Estimates, from a fitted model

Columns: ML-estimated band gap [electron-volts]; ML-estimated static dielectric constant; ML-estimated microhardness [GPa]; ML-estimated linear thermal expansion coefficient [10⁻⁶/K]
Ba4CdTe5 (barium cadmium telluride): 2.4, 12.5, 1.39, 15.7
Zn0.92Mg0.08O: 3.4, 8.1, 5.01, 4.8
KAsGeS5: 2.4, 10.1, 1.20, 23.0
rubidium hexafluoroscandate: 9.5, 6.8, 1.34, 25.1
Co2TeO2: 1.2, 14.9, 5.5, 13.7
KZnN (F-43m): 1.3, 12.0, 4.12, 19.0
Gd1.99Pr0.01O2S: 4.6, 14.8, 6.1, 10.3
Pt2ZnSc5Na3O14: 2.7, 14.7, 7.9, 12.0
Sr3WN4 (strontium tungsten nitride): 2.4, 13.1, 5.2, 12.9
Tl2InAlSe4 (thallium indium aluminum selenide): 1.6, 23.9, 1.20, 8.4
Y4Ge3S6O6: 3.4, 11.0, 5.1, 7.2
La7GdS12 (lanthanum gadolinium sulfide): 2.4, 20.0, 2.84, 13.0
RbY0.43Lu0.57F4 (rubidium yttrium lutetium fluoride): 10.1, 6.7, 1.79, 18.6
Lu0.15Y0.85SbPt (F-43m): 0.19, 18.6, 5.8, 10.1
Mo0.6W0.4S2 (molybdenum tungsten sulfide): 2.0, 11.7, 6.1, 7.3
YKGeSe4: 2.2, 11.2, 1.99, 18.4